The numbers that follow are not calculations or measurements: all are machine-learned estimates of what the specified method would give. Some random noise has been added.

For the trapping energy (energy released when the neutral cluster binds one more neutral interstitial) for one O atom in an interstitial position attached to a single MgV defect in Ge (Fd-3m), the estimated HSE06 value is 2.04 eV.
Applied to a single W interstitial held at a vacancy with three Be on neighbouring lattice sites in germanium, estimated HSE06 gives the interstitial detachment energy (cost of moving the added interstitial far from the cluster, all species neutral) as 2.8 eV.
The neutral binding energy (referenced to the two isolated neutral defects, positive if pairing is favoured) obtained with estimated HSE06 for Fe at an interstitial site and substitutional Ba on the Si site in adjacent positions in the SiGe, ordered as zinc blende (the real alloy is random) lattice is 2.16 eV.
Question: For Te at a site normally held by Si and La on a host lattice site on neighbouring sites in Si (Fd-3m), what is the pair binding energy (energy of the isolated neutral defects minus that of the neutral pair) in estimated HSE06? Answer: 2.8 eV.
